Estimates, from a fitted model

For each compound: ML-estimated melting temperature T_m [K]; ML-estimated average volume per atom [Å³]
Ca7Pd3 is 970 29
AlCo2H9C4 is 560 8.5
GaS0.96Se0.04 is 1250 22
Cs6Sb5Al3 is 973 41
Eu2DyCu6P7 is 1424 16.8
Zr26In9Pt8 is 1842 21
Sb2Ge is 802 27
K2Sb2H2O5 is 749 16.2
Y2Pb is 1964 29
SrAs3C3Br5 is 542 28
NaTbF4 is 1229 12.9
Al8W3 is 1891 14.9
Yb6Si5 is 1605 22
TlI5Te2 is 549 40
Ho2Cd17 is 931 22
Na2BiCl5 is 679 27
Cu0.61Al2.2374Fe0.0226O4 is 1929 9.3
Bi2Er3SeN is 1611 25
Ir3Ge2 is 1619 14.7
Rb2SeBr6 is 875 32
AlP2 is 1422 17.7
LiTeCN is 583 23
Cd2BiPO6 is 1287 13.5
NaGdCl3.96Br0.04 is 866 25
EuMgSiO4 is 1821 13.2
Rb3EuZnCl8 is 852 30
RbCaBr3 is 970 35
Pm-3m SiAu is 829 16.8
KSnSeN is 1045 24
Na6Cd2S5 is 1158 23
LiBiP2Se6 is 868 25
Rh3C is 1648 12.0